Surrogate-model predictions

* MgCu2-type YNi2 (110) on rhombohedral AlF3 (10-14): ML-predicted r2SCAN+rVV10 (remark: this method failed a lab check: work of separation) interfacial work of separation 1.4 J/m2
* cubic PbS (110) on orthorhombic Sr2SnS4 (010): ML-predicted r2SCAN+rVV10 interfacial work of separation 0.6 J/m2
* cubic CoSi2 (111) on hexagonal Re (10-11): ML-predicted r2SCAN+rVV10 interfacial work of separation 4.7 J/m2
* Pm-3m PrB6(111) on I41/amd ScVO4(100): ML-predicted r2SCAN+rVV10 (remark: this method failed a lab check: work of separation) interfacial work of separation 0.8 J/m2
* hexagonal Ru7B3 (10-10) on body-centered cubic Ra (110): ML-predicted r2SCAN+rVV10 interfacial work of separation 2.4 J/m2
* P63/mcm Sc5Si3(0001) on Fm-3m PtIn2(111): ML-predicted r2SCAN+rVV10 interfacial work of separation 2.8 J/m2
* hexagonal NbAu2 (10-10) on cubic Ir (111): ML-predicted r2SCAN+rVV10 interfacial work of separation 5.7 J/m2
* V (110) on top of Ni2B (101): ML-predicted r2SCAN+rVV10 (remark: this method has passed no lab check, and failed one on pairs that react) interfacial work of separation 5.3 J/m2
* orthorhombic LaScO3 (100) on matlockite-type CaHBr (001): ML-predicted r2SCAN+rVV10 interfacial work of separation 0.3 J/m2
* Pnma NdBO3(100) on P42/mbc SeO2(100): ML-predicted r2SCAN+rVV10 interfacial work of separation 0.7 J/m2
* hexagonal Ti3Se4 (10-10) on bcc Cr (110): ML-predicted r2SCAN+rVV10 interfacial work of separation 2 J/m2
* P-4m2 InGaSb2(100) [zincblende (110)] on I-42m Cu2CdSiTe4(001): ML-predicted r2SCAN+rVV10 interfacial work of separation 0.4 J/m2
* Fm-3m Cu(100) on P42/mnm Bi2MgO6(100): ML-predicted r2SCAN+rVV10 (remark: this method failed a lab check: work of separation) interfacial work of separation 3.1 J/m2
* I4/mmm Y2BiO2(001) on Cmc21 HfGeTe4(010): ML-predicted r2SCAN+rVV10 (remark: this method failed a lab check: work of separation) interfacial work of separation 1.9 J/m2
* CuAu-I-type MnPt (101) on trigonal BaMg2Sb2 (10-11): ML-predicted r2SCAN+rVV10 (remark: this method failed a lab check: work of separation) interfacial work of separation 1.4 J/m2
* hexagonal Ti (0001) on body-centered cubic K (110): ML-predicted r2SCAN+rVV10 interfacial work of separation 0.9 J/m2
* Li (110) on top of Co-ended CoSi (111): ML-predicted r2SCAN+rVV10 (remark: this method has passed no lab check, and failed one on pairs that react) interfacial work of separation 2.3 J/m2
* cubic ErSb (100) on B3 AlSb (100): ML-predicted r2SCAN+rVV10 (remark: this method failed a lab check: work of separation) interfacial work of separation 1.2 J/m2
* P-62m Pd2Ge(11-21) on P63/mmc Hf(10-11): ML-predicted r2SCAN+rVV10 interfacial work of separation 3.9 J/m2
* tetragonal FePt (101) on B1 LuN (100): ML-predicted r2SCAN+rVV10 (remark: this method failed a lab check: work of separation) interfacial work of separation 1.7 J/m2
* monoclinic TiS3 (10-1) on tetragonal ZnF2 (100): ML-predicted r2SCAN+rVV10 interfacial work of separation 0.5 J/m2
* P63/mmc CuS(0001) on Fm-3m ZrN(100): ML-predicted r2SCAN+rVV10 interfacial work of separation 2.2 J/m2
* orthorhombic Ag2BaSnS4 (001) on monoclinic InTaO4 (010): ML-predicted r2SCAN+rVV10 interfacial work of separation 0.7 J/m2
* cubic SnTe (110) on cubic SiC2N4 (100): ML-predicted r2SCAN+rVV10 interfacial work of separation 0.7 J/m2